Values estimated by a neural network for possibly hypothetical materials.

When Sr₃La₆Pa₂Al₆In₉Ag₃ (P-4m2) is calculated with ML-DFT-r2SCAN, the resistivity times mean free path along best axis is 36.3 ×10⁻¹⁶ Ω m².
We ran ML-DFT-r2SCAN on Zn₃CuO₅ (P4₃32) and found that its states at Fermi level is 0.295 per eV per atom.